Machine-learning estimates, not calculations

Task: estimate the estimated HSE result for the (N(i) + Fe(Hf)) complex in HfO2 [Pca21, no. 29] (remark: shallow levels aren't counted).
Answer: (+/2+) level relative to the valence band maximum 1.3 eV

Task: estimate the ML-HSE result for the (Ru(Si) + F(C)) complex in zinc-blende SiC (remark: shallow levels aren't counted).
Answer: (2+/3+) level relative to the valence band maximum 0.81 eV